These calculated values have been blurred a little, so none is exact

approximate HSE06 predicts that Fe migration by the vacancy mechanism in InP (space group F-43m) (zinc-blende, on In's site, paired with a vacancy of In, charge -3, unpaired electrons: 5) has a kinetic barrier to long-range diffusion (in all three dimensions) of 1.68 eV.